1. C₇H₅BrO₅ in P1̄: ML-r2SCAN+rVV10 effective mass (holes) 5.8 m₀